# Estimates from a network trained on simulations for real and hypothetical materials

Compound & Functional & Density [g/cm³] \\
\hline
non-crystalline SiLaScON (22.6 at.% Si, 14.5 at.% La, 3.2 at.% Sc, 35.8 at.% O and 23.9 at.% N) & an ML model of a learned potential & 4.4 \\